Formula	Symmetry	System	Theory	Remark	(+1/0) thermodynamic transition level above the valence band edge [eV]
CaTi2O5	Pbam, no. 55	H_i	ML-HSE06 hybrid DFT	further charges may be stable	3.75